zinc orthotitanate in C2/m, No. 12, (001) surface plane, from the bulk band edges / ML-r2SCAN / CBM depth below vacuum: 3.95 eV
Na₆MnS₄ in P6₃mc, No. 186, (101̄0) surface plane, from the bulk band edges / ML-HSE06 / CBM depth below vacuum: 0.78 eV
lanthanum sulfide in P2₁/m, No. 11, (101) surface plane, from the bulk band edges / ML-r2SCAN / CBM depth below vacuum: 4.03 eV
MgSi₂O₅ in Cmce, No. 64, (001) surface plane, from the bulk band edges / ML-HSE06 / CBM depth below vacuum: 1.66 eV
Mn3Fe4Cu3S6O6 in C2/m, (31-1) surface, from the bulk band edges / ML-r2SCAN+U / CBM depth below vacuum: 4.82 eV
Sb2Se2O in C2/m, (201) surface, from the bulk band edges / ML-r2SCAN+rVV10 / CBM depth below vacuum: 4.22 eV
Li₂La₂Mo₃WO₁₆ in C2, No. 5, (101) surface plane, from the bulk band edges / ML-HSE06 / CBM depth below vacuum: 3.33 eV
NiSnF₆ in P3̄1c, No. 163, (0001) surface plane, from the bulk band edges / ML-HSE06 / CBM depth below vacuum: 5.52 eV
LuBi₇Sb₈O₃₂ in C2, No. 5, (100) surface plane, from the bulk band edges / ML-HSE06 / CBM depth below vacuum: 2.84 eV
B4As in Cm, (021) surface, from the bulk band edges / ML-r2SCAN / CBM depth below vacuum: 3.48 eV
Sr₃In(BO₃)₃ in R3̄, No. 148, (101̄4) surface plane, from the bulk band edges / ML-HSE06 / CBM depth below vacuum: -0.06 eV
Mn2InSbO6 in P-1, (010) surface, from the bulk band edges / ML-HSE06 / CBM depth below vacuum: 3.84 eV
SrAs₂O₆ in P3̄1m, No. 162, (101̄1) surface plane, from the bulk band edges / ML-HSE06 / CBM depth below vacuum: 3.25 eV
manganese(III) oxychloride in P2₁/m, No. 11, (111) surface plane, from the bulk band edges / ML-HSE06 / CBM depth below vacuum: 5.75 eV
La₂OS₂ in Cmc2₁, No. 36, (310) surface plane, from the bulk band edges / ML-r2SCAN / CBM depth below vacuum: 2.86 eV
K₅AuPoO₂ in P4/mmm, No. 123, (001) surface plane, from the bulk band edges / ML-r2SCAN+U / CBM depth below vacuum: 0.93 eV
CdTi(BO₃)₂ in R3̄, No. 148, (101̄1) surface plane, from the bulk band edges / ML-HSE06 / CBM depth below vacuum: 3.94 eV
Ga₂TeS₂ in Cc, No. 9, (201̄) surface plane, from the bulk band edges / ML-r2SCAN+rVV10 / CBM depth below vacuum: 3.89 eV
molybdenum trioxide in P4/ncc, No. 130, (102) surface plane, from the bulk band edges / ML-r2SCAN / CBM depth below vacuum: 7.03 eV
AgYO₂ in P6₃/mmc, No. 194, (112̄0) surface plane, from the bulk band edges / ML-HSE06 / CBM depth below vacuum: 1.44 eV
SrSnMgSe₄ in P2₁/m, No. 11, (011) surface plane, from the bulk band edges / ML-HSE06 / CBM depth below vacuum: 3.69 eV
K4CdAsP in Cm, (001) surface, from the bulk band edges / ML-r2SCAN / CBM depth below vacuum: 1.25 eV
MgS₂O₅ in Pbcn, No. 60, (010) surface plane, from the bulk band edges / ML-HSE06 / CBM depth below vacuum: 2.59 eV
TlBaI₃ in Cmcm, No. 63, (011) surface plane, from the bulk band edges / ML-r2SCAN+rVV10 / CBM depth below vacuum: 2.96 eV
Ba₂CaO₃ in Fddd, No. 70, (010) surface plane, from the bulk band edges / ML-r2SCAN / CBM depth below vacuum: 0.48 eV
Na₂GeAs₂ in Ibam, No. 72, (130) surface plane, from the bulk band edges / ML-HSE06 / CBM depth below vacuum: 2.56 eV
SrZnAsF in P4/nmm, (102) surface, from the bulk band edges / ML-HSE06 / CBM depth below vacuum: 2.45 eV
MnAs₂O₆ in P3̄1m, No. 162, (101̄1) surface plane, from the bulk band edges / ML-r2SCAN+U / CBM depth below vacuum: 4.77 eV
terbium(III) oxide in C2/m, No. 12, (010) surface plane, from the bulk band edges / ML-HSE06 (remark: 4f levels left out) / CBM depth below vacuum: -0.07 eV
Ba2(O2)F2 in C2/m, (10-1) surface, from the bulk band edges / ML-HSE06 / CBM depth below vacuum: 0.36 eV
NaNdGeO₄ in P4/nmm, No. 129, (100) surface plane, from the bulk band edges / ML-HSE06 (remark: 4f levels left out) / CBM depth below vacuum: 1.27 eV
Ca₂Mn₂OTe₂F₂ in I4/mmm, No. 139, (103) surface plane, from the bulk band edges / ML-r2SCAN / CBM depth below vacuum: 2.76 eV